Predictions of a model fitted to DFT.

1. Cs2P2Se6 (space group Immm): ML-r2SCAN+rVV10 effective mass of a hole (m*h) 1.22 m0